Neural-network predictions for real and hypothetical materials (not calculations).

[ML-DFT-r2SCAN] Ho2V2Cu2SbAs3O12 in #99, at T = 300 K: frequency below which phonons contribute 90% of κ_L = 222 1/cm